Machine-learning estimates, not calculations

Task: estimate the estimated HSE06 result for the S_Si–Ti_Si complex in 4H-CSi (remark: shallow levels aren't counted).
Answer: transition level above valence band (+1/0) 2.19 eV

Q: What does ML-predicted HSE06 give for the C_Ga–Nᵢ complex in ZB AsGa?
A: The binding energy (positive if they attract) (C_Ga(+1) + N_i(-1) → C_Ga–N_i(0)) is 1.67 eV.